Estimated by a model fitted to DFT

Q: What does ML-HSE06 give for Ti on the Hf site paired with interstitial Fe in monoclinic HfO2?
A: The binding energy for Ti_Hf(-2) + Fe_i(0) → Ti_Hf–Fe_i(-2) is 0.51 eV.

Task: estimate the ML-estimated HSE06 result for a complex of substitutional Cu on the In sublattice and Ga in place of one In atom in bixbyite In2O3.
Answer: binding energy for all-neutral constituents 0.11 eV